Estimated by a model fitted to DFT

* monoclinic HfO2, extra Na atom between lattice sites and F at a site normally held by O on neighbouring sites: surrogate HSE06 (remark: shallow levels aren't counted) transition level below conduction band (-1/-2) 0.06 eV
* 4H-SiC in P63mc, nearest-neighbor pair of Si replacing a C atom and substitutional Au on the C sublattice: ML-predicted HSE06 (remark: shallow levels aren't counted) 0/-1 charge-state transition energy above the VBM 1.62 eV
* wurtzite GaN in P63mc, S occupying one N site adjacent to Ta substituting for Ga: ML-estimated HSE06 binding energy (positive if they attract) (S_N(+1) + Ta_Ga(0) → S_N–Ta_Ga(+1)) 0.35 eV